Properties predicted by machine learning for real and hypothetical materials.

Sr₃SiO₅ (P6₃mc, #186) | ML-r2SCAN shifted to the HSE06 gap | nc(589 nm) 1.8
La₂MgRh₃Ga₄ (P4̄m2, #115) | ML-DFT-r2SCAN | Pugh ratio (K/G) 5.2